These calculated values have been blurred a little, so none is exact

Within approximate HSE06, Ca on Hf's site next to Lu on Hf's site in monoclinic HfO2 in P21/c (remark: the host may rearrange around Ca_Hf–Lu_Hf(0); the host may rearrange around Ca_Hf(0)) is found to have an energy gain upon Ca_Hf(0) + Lu_Hf(0) → Ca_Hf–Lu_Hf(0) of 0.44 eV.